Estimates, from a fitted model

For each compound: ML-estimated bandgap [eV]; ML-estimated elastic modulus E [GPa]; ML-estimated static relative permittivity
Cr₀.₈AgBi₁.₂S₃Cl (P2₁/m) = 1.0, 58, 36
Mg₂V₀.₉₄P₀.₀₆O₄ = 2.0, 190, 10
Cu₀.₈₆Ni₀.₁₄O = 1.5, 120, 11
K0.75Cs0.25Br = 6.9, 18, 5.0
ErCd3In3Se9 = 1.8, 42, 11
Li₃GdAs₂ = 1.0, 100, 21
KYGeTe₄ = 1.1, 26, 13
Ga6SnTe10 = 1.1, 40, 15
Cu₄MoP₂N₄O₆ = 2.0, 78, 9
ZnAl2Se3.92Te0.08 = 3.3, 67, 9
Ge₀.₁Pb₀.₉S₀.₀₅Se₀.₉₅ = 0.27, 63, 230
TaCoO₄ = 2.2, 260, 16
Sn₀.₁₁Te₀.₁₅Pb₀.₈₉Se₀.₈₅ = 0.14, 65, 330
NdTlTe2 (R-3m) = 1.0, 47, 22
KRb2LaCl6 = 6.4, 20, 6.4
Er₄NO₃Br₃ (P6₃mc) = 4.5, 80, 12
Si(SO₃)₂ = 6.8, 54, 5.2
BaLi₄(BO₃)₂ = 6.4, 80, 9
Na₃La₃WSe₆O₂₁ = 4.4, 65, 11
ZrI4 = 2.4, 17, 6.9
NaYSe2 = 3.2, 65, 12
Al₁.₈₅Ga₀.₁₅O₃ = 8.2, 380, 10
AgTlHgGeS₄ = 2.0, 37, 19
MgLiH8Br2N3 = 5.3, 31, 6.3